## ScCuMg in Amm2
ML-DFT (r2SCAN) results
shear modulus G: 32 GPa

## CaCo₄Ge₆ in I4̄2m, neutral Ge vacancy, at the Ge-rich extreme
ML-DFT (r2SCAN) results
energy of formation: 1.6 eV

## SrCrO₂ in Cmcm, chromium–strontium anti-site defect pair, charge: 0
ML-DFT (r2SCAN) results
formation energy of a pair of neighbouring anti-site defects: 4.2 eV

## Mg₂RhMo₃ in P6₃/mmc
ML-DFT (r2SCAN) results
shear modulus G: 61 GPa

## Na₂Se₅ in Pnma
ML-DFT (r2SCAN) results
low-frequency dielectric constant: 10

## a-La₄₁.₇Sc₂.₂O₃₆.₄N₁₉.₆
ML-r2SCAN with HSE06's shift results
remark: a learned potential made the glass; this method failed a lab check
predicted E_Tauc: 2.8 eV

## MgCd2TeO6 in P21/c, (001) surface
ML-DFT (r2SCAN) results
ionization potential: 6.1 eV

## YGe₃ (010) (Cmcm) grown on Ga₂AsP (100) (P4̄m2) [zincblende (110)]
ML-r2SCAN+rVV10 results
remark: this method failed a lab check
W_sep: 1.8 J m⁻²

## a-Y-Ti-Si-O (cation ratio Y:Ti:Si = 59:21:20)
ML-DFT (r2SCAN) results
remark: a learned potential made the glass
dielectric constant κ (static): 17

## Ni (001) on a TaN-terminated Ta₂N (101̄1) substrate
ML-r2SCAN+rVV10 results
remark: this method failed a lab check
W_sep: 3.6 J m⁻²

## Y10Ge3As3 in P-62m
ML-DFT (r2SCAN) results
formation energy: -1.1 eV per atom

## film of TiTe₂ (0001) (P3̄m1) on CdCl₂ (111) (Fm3̄m), fit 3
ML-r2SCAN+rVV10 with HSE06 band edges results
remark: this method failed a lab check
E_c − E_F at the interface: 1.1 eV